Compound	Space group	Case	Method	Work function [eV]
Ca3ZnSn2	Pnma	(100) surface	ML-DFT (r2SCAN)	2.80
Li-Tb-Ir compound LiTb3Ir2	P-3m1	(10-12) face	ML-DFT (r2SCAN)	3.16
Dy-Pd-In compound DyPdIn5	P4/mmm	(113) face	ML-DFT (r2SCAN)	4.11
Cr-Pd compound Cr3Pd4	R-3	(14-50) face	ML-DFT (r2SCAN)	4.52